Machine-learning estimates, not calculations

Compound, Space group, System, Method, Result
rutile GeO2, -, substitutional Sr on the Ge site with one Na atom in place of a host Ge atom as its nearest neighbour, surrogate HSE06, defect-pair binding energy for Na_Ge(-1) + Sr_Ge(-2) → Na_Ge–Sr_Ge(-3) 0.84 eV
rutile SnO2, P42/mnm, complex of substitutional In on the Sn site and one Cu atom in an interstitial position at nearest-neighbour separation, surrogate HSE06, binding energy (positive if they attract) (Fermi level at mid-gap) 1.21 eV
wurtzite GaN, -, Mg_Ga-V_Ga pair, ML-predicted HSE06, fixed-charge binding energy (q = 0) 0.56 eV
3C-SiC, F-43m, complex of the Ag-on-Si substitution and P on the Si sublattice at nearest-neighbour separation, estimated HSE06, "binding energy, neutral complex from neutral partners 2.05 eV"
zircon-type ZrSiO4, -, Ag_Si-Mn_Si pair, ML-HSE06, binding energy associated with Ag_Si(-1) + Mn_Si(+1) → Ag_Si–Mn_Si(0) 0.89 eV
Si-I, -, extra Co atom between lattice sites and Pt at a site normally held by Si side by side, surrogate HSE06, binding energy (positive if they attract) (Pt_Si(-1) + Co_i(0) → Pt_Si–Co_i(-1)) 1.22 eV
wurtzite ZnO, -, vanadium at an interstitial site next to a zinc interstitial, ML-HSE, "pair binding energy (neutral pair from neutral constituents, positive means attraction) 0.19 eV"
cubic diamond (carbon), -, interstitial vanadium atom complexed with a lattice vacancy, ML-estimated HSE06, binding energy E_b for Va(C)× + vanadiumᵢ• ⇌ (Va(C)-vanadiumᵢ)• (positive = bound) 7.33 eV
2H-MoS2, P63/mmc, nearest-neighbor pair of Re on the Mo site and Ca at a Mo site, estimated HSE06, binding energy (positive if they attract) (Ca_Mo(-2) + Re_Mo(+1) → Ca_Mo–Re_Mo(-1)) 0.98 eV
InGaZnO4, P2/m, "Ag_Ga substitution paired with a Sn atom occupying a Ga site, an ordered alloy", estimated HSE06, binding energy with the Fermi level at the valence band's top -0.2 eV
α-quartz SiO2, -, complex of an As_Si substitution and a Na atom at an interstitial site, ML-estimated HSE06, complex binding energy for total charge 0 1.65 eV
zinc-blende GaAs, -, one Ge atom in place of a host Ga atom next to C at a site normally held by As, estimated HSE06, "binding energy, neutral complex from neutral partners 1.69 eV"